Values estimated by a neural network for materials that may not exist (not simulated directly).

ML-r2SCAN+U run on AlBiFeO5 (space group P2_1/c) finished: distance to the next conduction band of its spin = 0.03 eV
ML-r2SCAN+SOC run on AlH6LiNa2 (space group P-3m1) finished: conduction spin splitting = 0.0 meV